{"formula": "Ti3Cu4 on GaN(0001)", "xc": "ML-r²SCAN", "interfacial energy [J/m^2]": -0.32}
{"formula": "GaAs(100) contacted by V₃Sb", "xc": "ML-r²SCAN", "interfacial energy [J/m^2]": 0.88}
{"formula": "InAs(100) contacted by BaSi₆", "xc": "ML-r²SCAN", "interfacial energy [J/m^2]": -0.66}
{"formula": "GaAs(100) contacted by WRh₃", "xc": "ML-r²SCAN", "interfacial energy [J/m^2]": 0.72}
{"formula": "AlP(110) contacted by HfGa₂", "xc": "ML-r²SCAN", "interfacial energy [J/m^2]": 0.99}
{"formula": "AlN(10-10) contacted by Rh₃Se₈", "xc": "ML-r²SCAN", "interfacial energy [J/m^2]": 2.21}
{"formula": "Fe on O-terminated diamond(001)", "xc": "ML-r²SCAN", "interfacial energy [J/m^2]": 0.29}
{"formula": "AlGaAs₂(110) contacted by TiIr₃", "xc": "ML-r²SCAN", "interfacial energy [J/m^2]": 0.78}
{"formula": "CdSe(000-1) contacted by TaIr₃", "xc": "ML-r²SCAN", "interfacial energy [J/m^2]": 1.49}
{"formula": "H-terminated diamond(111) contacted by Re", "xc": "ML-r²SCAN", "interfacial energy [J/m^2]": 2.12}
{"formula": "CdSe(10-10) contacted by TiGa₃", "xc": "ML-r²SCAN", "interfacial energy [J/m^2]": 0.82}
{"formula": "ZnO(0001) contacted by Au₂Pb", "xc": "ML-r²SCAN", "interfacial energy [J/m^2]": 0.71}
{"formula": "PtAl2 on AlGaAs2(001)", "xc": "ML-r²SCAN", "interfacial energy [J/m^2]": 1.03}
{"formula": "LaCu2 on InGaP2(001)", "xc": "ML-r²SCAN", "interfacial energy [J/m^2]": -1.61}
{"formula": "GaAs(110) contacted by Nb₃Os", "xc": "ML-r²SCAN", "interfacial energy [J/m^2]": 0.87}
{"formula": "Bi on Cd2SeTe(001)", "xc": "ML-r²SCAN", "interfacial energy [J/m^2]": 0.50}